compound  space group  method  result
CsMg₄As₃  P4/mmm  ML-r²SCAN  optical dielectric constant calculated with r2SCAN 6.50
sodium rhodizonate (NaC₃O₃)  -  ML-r²SCAN  optical dielectric constant calculated with r2SCAN 3.41
CaTa₂O₆ (calcium metatantalate)  P4₂/nmc  ML-r²SCANh  high-frequency relative permittivity 4.56
BaSb₄Te₇  Pca2₁  ML-r²SCAN  optical dielectric constant calculated with r2SCAN 20.2
AgInF₆  P1̄  ML-r²SCAN+U+rVV10 and HSE06  high-frequency relative permittivity 2.89
SrAl₂Te₄  P1  ML-HSE  high-frequency relative permittivity 6.46
CaLa₃GaSe₅S  R3̄m  ML-r²SCAN and r²SCAN+rVV10  high-frequency relative permittivity 7.03
CsAgHfS3  Cmce  ML-r²SCAN  optical dielectric constant calculated with r2SCAN 6.02